ML estimates for possibly hypothetical materials:

Cu₂CdGeSe₄(001)/OsP₂(101) interface by ML-r²SCAN+rVV10 with HSE06 band edges → ΔEv (Cu₂CdGeSe₄ relative to OsP₂) -0.13 eV
Bi₄Ag₃NbF₃₀ [P2₁] by ML-DFT-r2SCAN (remark: without LO-TO splitting) → maximum zone-center phonon frequency (no LO-TO splitting) 666 cm^-1
Rh(111) on B-ended Ta2B(001) (CuAl2 structure) by ML-r²SCAN+rVV10 (remark: this method failed a lab check) → ideal work of separation (W_sep) 5.41 J/m²
Ir₂Y₇Te₂ [Imm2] by ML-DFT-r2SCAN → ħω_p 1.54 eV
P63/mmc Cd(0001) on R-3c LaAlO3(01-12) by ML-r²SCAN+rVV10 (remark: this method failed a lab check) → separation work 0.90 J/m²
SbS [P-6m2] by ML-r²SCAN, from the Fermi surface → average unscreened plasma frequency 4.26 eV
ErMg6VBr16 [P-1] by ML-r²SCAN+U+rVV10 → enthalpy of formation -1.69 eV per atom
BaAg5RhF10 [P1] by ML-DFT-r2SCAN → estimated band gap 1.14 eV
InAs(111)A deposited on InSb(110) by ML-r²SCAN+rVV10 (remark: this method failed a lab check) → separation work 0.98 J/m²
Pt₂Pd₉Ir₄Ga₉ [Pmmm] by ML-DFT-r2SCAN → estimated band gap 0.00 eV
GaAs–In₀.₁₈₇₅Al₀.₈₁₂₅As₀.₂₅Sb₀.₇₅ heterointerface, coherently strained to (110)-oriented GaAs by ML-HSE06 + SOC (remark: this method failed a lab check) → ΔEc (In₀.₁₈₇₅Al₀.₈₁₂₅As₀.₂₅Sb₀.₇₅ relative to GaAs) -0.15 eV
WTi₃N₆ [P2/m] by ML-DFT-HSE06 → estimated band gap 0.76 eV
EuCaRb₂Sb₂ [P-4m2] by ML-r²SCAN and r²SCAN+rVV10 → static dielectric constant κ 9.8
In₀.₇₅Al₀.₂₅As₀.₅₆₂₅P₀.₄₃₇₅–ZnₓCd₁₋ₓS (x = 0.4375) heterointerface, coherently strained to (001)-oriented GaAs by ML-HSE06 + SOC (remark: this method failed a lab check) → ΔEc (Zn₀.₄₃₇₅Cd₀.₅₆₂₅S relative to In₀.₇₅Al₀.₂₅As₀.₅₆₂₅P₀.₄₃₇₅) -0.20 eV
InBa₂Co₂ [C2/m] by ML-DFT-r2SCAN → enthalpy of formation 0.05 eV per atom
Hf₅Ge₃ on β-Ga₂O₃(001) by ML-r²SCAN with HSE06 band edges (remark: this method failed a lab check) → n-type barrier height -0.06 eV
AuCuZrMg [F-43m], (110) slab by ML-DFT-r2SCAN → surface energy σ 1.46 J/m²
amorphous Fe84B9Co7 by ML-DFT-r2SCAN (remark: a learned potential made the glass) → density 7.59 g/cm3
ScTi5N3 [Imma], (013) surface by ML-DFT-PBEsol → surface energy σ 2.22 J/m²
ordered Sb₂Se₀.₇₅S₂.₂₅ [P-1], nitrogen at the sulfur position, at the defect's most favorable μ limit by ML-r²SCAN+rVV10 with HSE06 band edges (remark: further charges may be stable) → defect formation energy at mid-gap 2.13 eV
Bi₃La₇ [I4/mmm], (112) slab by ML-r²SCAN+rVV10 → electron work function 3.04 eV
Si₂₆H₂₈O₂S₄ [P-1] by ML-r²SCAN+rVV10 → enthalpy of formation -0.16 eV per atom
Ir [Fm-3m], dilute Au solute by ML-DFT-r2SCAN → heat of solution with respect to the pure elemental solute 1.44 eV
Sm₂OSeF₂ [P6₃/m], hydrogen interstitial defect by ML-r²SCAN with HSE06 band edges (remark: further charges may be stable; 4f levels left out) → (−1/0) CTL above the VBM 2.18 eV
CdAl10O16 [Pc] by ML-DFT-r2SCAN → hole mass 6.8 m_0
Si₂BP [Cc] by ML-DFT-HSE06 → high-frequency dielectric constant 10.4
Ir₁₄Sn₇Co₂₁Fe₂₄ [Pmm2] by ML-DFT-r2SCAN → direction-averaged coefficient of linear thermal expansion (CLTE) at 300 K 9.8 ppm/°C
LuLa₃O₆ [P2/m] by ML-GW (G₀W₀@r²SCAN) → estimated band gap 5.53 eV
Ga₂AgAsSe₂ [I-4m2], silicon at the gallium position by ML-DD-RSH-CAM (remark: further charges may be stable) → (0/+1) CTL above the VBM 1.16 eV
Al [P6₃/mmc], isolated Sn solute atom by ML-DFT-r2SCAN → heat of solution with respect to the pure elemental solute 1.09 eV
AlSc₃Gd₃BO₁₂ [P-1] by ML-r²SCANh → high-frequency dielectric constant 3.96
amorphous Sc31Se31Te38 by ML-DFT-r2SCAN (remark: a learned potential made the glass) → static dielectric constant 22.7